Properties predicted by machine learning for possibly hypothetical materials.

| formula | symmetry | system | theory | result |
|---|---|---|---|---|
| Zr₅Sn₃Ge | P6₃/mcm | - | ML-DFT (r2SCAN) | shear modulus G 77 GPa |
| Li₄HgP₂ | P4̄m2 | at 300 K | ML-r²SCAN+rVV10 | kL (no isotope scattering) 1.99 W/mK |